Machine-learning estimates, not calculations

Formula	Theory	Remark	Separation work [J m-2]
P-421c Pd4Se(100) on P-3m1 ThCu2P2(10-11)	ML-estimated r²SCAN+rVV10	this method failed a lab check: work of separation	2.7
ScPdSb(100) covered by Al(100)	ML-estimated r²SCAN+rVV10	this method failed a lab check: work of separation	2.03
Nb5Si3(110) covered by LaBi(100)	ML-estimated r²SCAN+rVV10	-	1.96
Fm-3m HfO2(111) on Fm-3m BaS(100)	ML-estimated r²SCAN+rVV10	-	0.62